Estimates for ideal, clean interfaces

orthorhombic NiSi(001)/cubic BaS(100) stack by surrogate r2SCAN+rVV10 (remark: this method failed a lab check: work of separation) → work of separation (WoS) 0.95 J m-2
Fm-3m MgS(100) on P63mc ZnO(10-10) by surrogate r2SCAN+rVV10 → work of separation (WoS) 0.95 J m-2
hexagonal PdTe(101̄1)/orthorhombic PdGe(111) stack by surrogate r2SCAN+rVV10 → work of separation (WoS) 1.8 J m-2
W5Si3-type V₅Si₃(101)/hexagonal Nb₅N₆(0001) stack by surrogate r2SCAN+rVV10 → work of separation (WoS) 3.22 J m-2
R-3m Cs2O(0001) on R-3 NaBiO3(0001) by surrogate r2SCAN+rVV10 → work of separation (WoS) 0.76 J m-2
rhombohedral BaTiF₆(112̄0)/tetragonal PtS(110) stack by surrogate r2SCAN+rVV10 → work of separation (WoS) 0.26 J m-2
Ag(001) in contact with Li₃PO₄(110) by surrogate r2SCAN+rVV10 (remark: this method failed a lab check: a work of adhesion's change between two substrates) → interfacial cleavage energy 0.45 J m-2
Pnma ZrGe(001) on Pm-3n Nb3Te(110) by surrogate r2SCAN+rVV10 → work of separation (WoS) 3.65 J m-2